{"formula": "Ge3(LaF4)F5", "sg": "P21/c", "xc": "ML-r2SCAN with spin–orbit coupling", "r2SCAN-calculated gap including spin-orbit effects [eV]": 4.86}
{"formula": "rhombohedral Ba2CuGa", "sg": "No. 160", "xc": "ML-r2SCAN+rVV10", "perceptual lightness L*": 81.4}
{"formula": "tetragonal UPd2Co", "sg": "No. 123", "xc": "ML-DFT-r2SCAN", "formation energy per atom including spin-orbit coupling [eV atom⁻¹]": -0.36}
{"formula": "BiTeS", "sg": "C2/m", "xc": "ML-r2SCAN with spin–orbit coupling", "linear spin-splitting coefficient of the conduction band [eV Å]": 0.0000}
{"formula": "cubic MnPdSn", "sg": "No. 216", "xc": "ML-DFT-r2SCAN", "formation energy per atom including spin-orbit coupling [eV atom⁻¹]": -0.35}
{"formula": "tetragonal ScAgTe2", "sg": "No. 129", "xc": "ML-r2SCAN+rVV10", "universal anisotropic index": 0.65}
{"formula": "tetragonal Pb2SnTiSe6", "sg": "No. 99", "xc": "ML-r2SCAN shifted to the HSE06 gap", "η_max of an ideal 0.5 μm thick solar cell (direct transitions only) [%]": 15.3}
{"formula": "rhombohedral WMo2V", "sg": "No. 166", "xc": "ML-DFT-r2SCAN", "R(550 nm) [%]": 57.7}
{"formula": "trigonal CaY6Si3B6O24F2", "sg": "No. 156", "xc": "ML-DFT-r2SCAN", "energy-harvesting figure of merit FOM_max [GPa]": 1.86}
{"formula": "Se3Ni4Ge4", "sg": "Immm", "xc": "ML-DFT-r2SCAN", "smallest eigenvalue of the unscreened plasma frequency tensor [eV]": 2.26}
{"formula": "clinopyroxene LiGe2VO6", "xc": "ML-r2SCAN+U", "universal anisotropic index": 0.47}
{"formula": "rhombohedral SrHPO3", "sg": "No. 148", "case": "at 300 K", "xc": "ML-DFT-r2SCAN", "lattice contribution to the thermal conductivity with 100 nm grains [W/(m·K)]": 1.34}